Surrogate-model predictions

* SiGe (space group F-43m), interstitial Be diffusion, ordered zinc-blende, charge 0: ML-predicted HSE06 energy barrier for diffusion (excluding formation) 0.7 eV
* cubic Sc2O3, nearest-neighbor pair of an extra, interstitial nitrogen atom and a Li_i interstitial: ML-HSE06 (remark: shallow levels aren't counted) position of the +2/0 level above the VBM 2.25 eV
* wurtzite GaN (space group P63mc), 1NN complex of a single Cd atom replacing Ga with an extra N atom between lattice sites: ML-predicted HSE06 binding energy of the complex formed via Cd_Ga(-1) + N_i(+1) → Cd_Ga–N_i(0) 0.84 eV
* monoclinic HfO2, In at a site normally held by Hf adjacent to Be on the Hf sublattice: ML-HSE06 binding energy (attraction positive) for Be_Hf(+1) + In_Hf(0) → Be_Hf–In_Hf(+1) 1.18 eV